Machine-learning estimates, not calculations

- HfO2 [Pca21], Al on Hf's site next to Be on Hf's site: ML-estimated DFT-HSE06 (remark: shallow levels aren't counted) transition level below conduction band (0/-1) 4.79 eV